Estimates, from a fitted model

# ML-estimated band gap E_g [eV]; ML-estimated heat conductivity [W/(m K)]; ML-estimated relative permittivity
Cs2SnCl5.79Br0.21 = 4.45 0.72 6.2
BiSeCl = 1.52 1.0 37.4
Tb3ZnInS7 = 2.63 1.1 15.0
K2H3Ni3I5 = 2.05 1.1 6.7
Tl2Hg0.75Zn2.25Se4 (C2/c) = 1.61 0.47 21.9
La0.75Sc0.25CoO3 = 0.80 3.7 21.5
Rb0.2K0.8VCu2S4 = 1.49 1.4 8.1
Cs2AgBiBr1.6I4.4 = 1.99 0.27 12.7